Estimates, from a fitted model

Columns: ML-estimated bulk modulus [GPa]; ML-estimated melting temperature [K]
Mn3Se (space group I-4) | 70 1400
Ba3K3Fe6As7 | 40.6 1300
ZrPd2 | 151 1800
BiPd2O5 | 149 1300
FeTi2S3.2Se0.8 | 74 1500
Na8PbO6 | 57 1200
RbCr4O4 | 91 1800
Y0.12Gd1.88Ge2O7 | 135 1800
Na2TlO3 | 73 1200
Ba3NbMoSe0.68O7.82 | 77 1700
EuCoO3 | 177 1900
VGa0.29Fe0.71O4 | 105 1400
BeSiO3 (space group R-3c) | 232 1600
Tb2OSe2 | 84 1900
CaErSi4N7 | 189 2200
S2SiO4 | 25.3 620